Surrogate-model predictions

ML-estimated HSE06 run on monoclinic HfO2 [P21/c], La on Hf's site next to interstitial N (remark: shallow levels aren't counted) finished: (+1/+2) defect level below the bottom of the conduction band = 4.45 eV